ML-r2SCAN+rVV10 with HSE06 band edges gives monolayer MoS2 on ZrC(100) (remark: this method failed a lab check) a Φ$_{Bn}$ of 0.2 eV.
ML-r²SCAN predicts that a-NiWSiN (atomic ratio Ni:W:Si:N = 65:16:5:14) (remark: a learned potential made the glass) has a per-atom formation energy of 0.0 eV atom⁻¹.
ML-r2SCAN on a learned potential's paths predicts that O migration by the vacancy mechanism in Ag5GeO4 (P21/c) (charge: -2, path: the easiest) has an E$_{mig}$ of 0.6 eV.
ML-HSE06 + SOC gives In$_x$Ga$_{1-x}$As (x = 0.8125)/InAs on a (110) InP substrate (remark: this method failed a lab check) a conduction band step from In$_{0.8125}$Ga$_{0.1875}$As to InAs of 0.0 eV.